Provenance: each value below was estimated by a machine-learned model emulating the named method, and none was calculated or measured. Some random noise has been added.

At the surrogate r2SCAN level, the energy of segregation (dopant at the optimal interface site minus dopant in the semiconductor) for an interface between Au and Ge(111) containing the As_Ge substitutional defect (remark: an idealized interface) is -0.91 eV.
Note that the surrogate HSE06 neutral-pair binding energy (positive when the pair is more stable than its separate neutral parts) for N occupying one F site as a nearest neighbour of substitutional Sb on the F site in CaF2 (Fm-3m) is 4.06 eV.
The surrogate HSE06 prediction for the binding energy (energy released when two neutral defects form a neutral pair) of an extra O atom between lattice sites and Si on the Te sublattice on neighbouring sites in ZnTe (F-43m) is 2.8 eV.
Using surrogate HSE06, we find that the pair binding energy (neutral charge states, negative if unbound) for the Cr_i defect paired with substitutional Cl on the O site at nearest-neighbour distance in GeO2 (P3121) is -0.04 eV.
Estimated neutral-pair binding energy for the Pd-on-Ga substitution adjacent to the N interstitial in Ga2O3 (surrogate HSE06): about 1.3 eV.
If surrogate HSE06 is used for the Pd-on-Si substitution and one Ga atom in place of a host Si atom side by side in Si, the resulting pair stabilization energy (energy saved by combining two neutral defects into a neutral complex) is about 0.7 eV.
